At the ML-hybrid DFT (HSE06) level, Ba4GeTePtSe4 (R3) shows an optical permittivity ε_opt of 6.66. According to ML-r2SCAN+rVV10, Ba3P4(110)/HgCdTe2(112) [zincblende (110)] (remark: this method failed a lab check) has a work of separation of 0.71 J m⁻². According to ML-r2SCAN+rVV10, copper germanium sulfide (010)/lead telluride (100) (remark: this method failed a lab check) has a work of separation of 0.41 J m⁻². At the ML-DFT (r2SCAN) level, hexagonal LiPdAs(0001) surface (P63/mmc) shows an E_surf of 0.56 J m⁻². According to ML-hybrid DFT (HSE06), trigonal LiBiS2 (P3) has an estimated Eg of 1.85 eV. At the ML-r2SCAN+rVV10 level, monoclinic CsSbAs (C2/m) shows an average LTC at room temperature excluding isotope scattering, from r2SCAN Boltzmann transport calculations of 0.85 W m⁻¹ K⁻¹. According to ML-hybrid DFT (HSE06), a Cl dopant on a S site in orthorhombic BaTeS3 (Pnma) (remark: further charges may be stable) has a (+/0) level relative to the valence band maximum of 1.44 eV. According to ML-r2SCAN+rVV10, tetragonal In2LaSe (I41/amd) has a G of 26.1 GPa. According to ML-DFT (r2SCAN), orthorhombic Eu2Te5(021) surface (Cmcm) has a WF of 5.01 eV. At the ML-hybrid DFT (HSE06) level, monoclinic Hf2NbN3 (C2/m) shows an estimated Eg of 0.00 eV. According to ML-r2SCAN+rVV10, monoclinic C8B24F2N2O (C2/c) has an estimated Eg of 1.24 eV. According to ML-r2SCAN+rVV10 with HSE06 band edges, a RuIn3(101)/Ca4P2O(001) heterostructure has a valence band step from Ca4P2O to RuIn3 of 1.15 eV.